At the ML-DFT (r2SCAN) level, monoclinic BaS₂Se₆F₂ (P2₁/c, monoclinic) shows an electron effective mass of 0.95 m_e.